A fitted model's guesses for possibly hypothetical materials (not calculations):

When Au3As11 (Cm) is calculated with ML-r2SCAN, the bulk modulus B is 55 GPa.

When Ti2RuIr2Ge2 (I-42d) is calculated with ML-r2SCAN, the m_e* is 0.65 m_0.

We ran ML-r2SCAN+rVV10 with HSE06 band edges on a Fm-3m Au (110) contact to Pa-3 SrN2O6 (100) (remark: this method failed a lab check) and found that its E_c − E_F at the interface is 0.95 eV.

When the (100) GaNbO4 surface (Pbcn) is calculated with ML-r2SCAN, the ionization potential (IP) is 7.92 eV.

When the (001) Fe5Co3 surface (P4/mmm) is calculated with ML-r2SCAN, the E_surf is 2.84 J m⁻².

We ran ML-r2SCAN on Ba15Li4 (I-43d) and found that its bulk modulus B is 8.9 GPa.

We ran ML-r2SCAN on LuGaCoCu2Au14 (I4/mcm) and found that its shear modulus G is 24.3 GPa.

When amorphous InMoCoB (atomic ratio In:Mo:Co:B = 30:21:10:39) is calculated with ML-r2SCAN (remark: a learned potential made the glass), the mass density (ρ) is 7.43 g/cc.

When Na4YTi3Se8 (R-3m) is calculated with ML-r2SCAN, the shear modulus G is 31.7 GPa.

When amorphous GeAsS (atomic ratio Ge:As:S = 36:25:39) is calculated with ML-r2SCAN (remark: a learned potential made the glass), the DC dielectric constant is 14.2.

We ran ML-r2SCAN on NiOs on HfO2 (remark: a learned potential made the glass; this method failed a lab check) and found that its eWF is 4.37 eV.

When AgCuGa2Si4 (I-42m) is calculated with ML-r2SCAN, the κ_L (avg., isotopically pure, 300 K, r2SCAN-BTE) is 6.0 W/m·K.